Surrogate-model predictions

bixbyite In2O3, nearest-neighbor pair of P on the In site and a C_O substitution / ML-predicted HSE06 (remark: shallow levels aren't counted) / transition level above valence band (+6/+5): 1.37 eV
c-Si, single Au atom replacing Si paired with substitutional Sn on the Si site at nearest-neighbour distance / ML-predicted HSE06 (remark: shallow levels aren't counted) / ε(+1/0) − E_V: 0.26 eV
α-Al2O3, nearest-neighbor pair of an O interstitial and the Al vacancy / surrogate HSE06 (remark: shallow levels aren't counted) / thermodynamic charge transition level (0/-1) from the valence band: 1.45 eV
Hf0.5Zr0.5O2 in hafnia's polar orthorhombic form, with Hf and Zr in alternate (001) planes, sulfur replacing an oxygen atom paired with silicon substituting for oxygen / ML-HSE06 (remark: shallow levels aren't counted) / +4/+2 level, VBM-referenced: 2.62 eV